## amorphous Ta0.8Y0.2O2.3 on GaAs
ML-r2SCAN with hybrid band edges results
remark: a learned potential made the glass; this method failed a lab check
conduction band offset (CBO, barrier for electrons): 1.34 eV

## Eu2InGe (Pbcm, #57), (120) face
ML-r2SCAN+rVV10 results
E_surf: 0.87 J m-2